Crystal  Symmetry  System  Method  Remark  (+1/0) defect level above the top of the valence band [eV]
trigonal MgCd$_7$O$_8$  #156  Rh on the O site  ML-HSE06  further charges may be stable  1.12